These calculated values have been blurred a little, so none is exact

* monoclinic HfO2, F in place of one O atom: approximate HSE06 energy of the +1/0 transition below the conduction band bottom 0.05 eV
* wurtzite AlN, titanium on the aluminum site beside a Hf_Al substitution: approximate HSE06 distance of the +1/0 level below the conduction band 1.42 eV
* wurtzite GaN (P63mc), nearest-neighbor pair of scandium replacing a gallium atom and carbon replacing a gallium atom: approximate HSE06 pair binding energy at total charge +2 0.57 eV